Estimates, from a fitted model

Columns: ML-estimated second-order elastic constant C11 [GPa]; ML-estimated bulk modulus [GPa]; ML-estimated thermal conductivity [W/mK]; ML-estimated average volume per atom [Å³/atom]; ML-estimated Debye temperature [kelvins]
Cs$_3$Ca$_2$Ga$_2$F$_{13}$ 72 38.6 1.36 17.2 280
B$_2$GeMo$_5$ 460 272 22.0 12.7 480
Mg$_3$SnNi$_2$ 132 76 32.8 17.4 340
Si$_3$N$_5$ 566 308 88 8.8 1200
Ta0.85Cr0.15B1.92 618 311 46.4 8.8 680
K$_3$MnFeF$_9$ 87 47.1 1.82 14.7 350
Li6V2P2O13 121 63 2.65 10.7 550
Pt$_{1.6}$H$_{0.4}$ 349 258 48.9 12.7 230